Surrogate-model predictions

At the surrogate r2SCAN+rVV10 level, a film of rhombohedral Ba2BiSbO6(01-12) on cubic potassium manganese fluoride (100) shows a work of separation of 1.4 J/m2.

According to surrogate r2SCAN+rVV10, a film of orthorhombic copper germanide (001) on fluorite thorium dioxide (110) (remark: this method failed a lab check: work of separation) has a work of separation of 0.8 J/m2.

At the surrogate r2SCAN+rVV10 level, a film of hexagonal AuSn(0001) on orthorhombic Pd3S(001) shows a work of separation of 2.4 J/m2.

According to surrogate r2SCAN+rVV10, a film of hexagonal Sc5Si3(0001) on cubic barium fluoride (111) (remark: this method failed a lab check: work of separation) has a work of separation of 1.3 J/m2.

According to surrogate r2SCAN+rVV10, P6/mmm NbB2(0001) on I41md NbAs(101) has a work of separation of 4.2 J/m2.

According to surrogate r2SCAN+rVV10, a film of fluorite-type mercuric fluoride (111) on cubic strontium fluoride (111) has a work of separation of 1.2 J/m2.

According to surrogate r2SCAN+rVV10, a film of B2 ErMg(111) on trigonal Li2CeP2(0001) (remark: this method failed a lab check: work of separation) has a work of separation of 1.4 J/m2.

According to surrogate r2SCAN+rVV10, a film of orthorhombic nickel germanide (101) on monoclinic indium tantalate (110) (remark: this method failed a lab check: work of separation) has a work of separation of 1.3 J/m2.

According to surrogate r2SCAN+rVV10, a film of hexagonal beryllium oxide (0001)B on monoclinic ditellurium pentoxide (001) has a work of separation of 1.3 J/m2.

At the surrogate r2SCAN+rVV10 level, a film of cubic MgPd(110) on cubic ScAuSn(110) (remark: this method failed a lab check: work of separation) shows a work of separation of 2.7 J/m2.

At the surrogate r2SCAN+rVV10 level, a film of hexagonal nickel antimonide (10-11) on cubic lithium telluride (110) (remark: this method failed a lab check: work of separation) shows a work of separation of 0.9 J/m2.

According to surrogate r2SCAN+rVV10, a film of monoclinic niobium triselenide (001) on cubic rubidium chloride (100) (remark: this method failed a lab check: work of separation) has a work of separation of 0.2 J/m2.